crystal & symmetry & theory & interconnect figure of merit ρλ [×10⁻¹⁶ Ω m²] \\
\hline
Be3Co8GeMn4 & #166 & ML-DFT (r2SCAN) & 17 \\
Ag5CuPt4 & #123 & ML-DFT (r2SCAN) & 10 \\